crystal  symmetry  theory  remark  result
bilayer MnAs  -  ML-r²SCAN+rVV10  this method failed a lab check  ideal work of separation 0.461 J m⁻²
2L-BiZrS6  -  ML-r²SCAN+rVV10  this method failed a lab check  ideal work of separation 0.305 J m⁻²
amorphous Al56Si38Ti6 oxide  -  ML-r2SCAN  a learned potential made the glass  estimated band gap including tail states 3.25 eV
amorphous Ta55Ti25Si20 oxide  -  ML-r2SCAN  a learned potential made the glass  E_form -2.88 eV/atom
Mg-doped Cu at 450 K  -  ML-r2SCAN  -  free energy change per solute atom on segregation from the bulk to grain boundaries -0.48 eV
MnPd3Zr4  R3m  ML-r2SCAN  -  plasma frequency ω_p 2.90 eV
As3Cr2F15  P213  ML-r²SCAN+rVV10  -  K_0 17.9 GPa
amorphous Hf2Lu2O7/4H-SiC gate stack  -  ML-r²SCAN with hybrid band edges  a learned potential made the glass; this method failed a lab check  electron barrier height 0.56 eV